Estimates, from a fitted model

ML-estimated fundamental gap [eV]
InYS3 | 2.13
SnSm2Na2S6 | 2.36
Bi1.16Sb0.84Te3 | 0.15
InP0.04Sb0.96 | 0.18
Mg0.21Cd0.79Te | 1.85
VAg3S4 | 1.28
Cs0.8Li0.2F | 9.46
O2RbRh (R-3m, #166) | 1.76